Machine-learning estimates, not calculations

- tetragonal Ir3Si (110) deposited on cubic YPd3 (110): surrogate r2SCAN+rVV10 work of separation 4.03 J m-2
- cubic CoSi2 (111) deposited on anti-K2NiF4-type Ca4P2O (001): surrogate r2SCAN+rVV10 (remark: this method failed a lab check: work of separation) work of separation 1.06 J m-2
- tetragonal TiAl (101) deposited on rhombohedral AlF3 (0001): surrogate r2SCAN+rVV10 (remark: this method failed a lab check: work of separation) work of separation 1.25 J m-2
- cubic La (100) deposited on TiSi2 (010) (Cmcm): surrogate r2SCAN+rVV10 work of separation 2.79 J m-2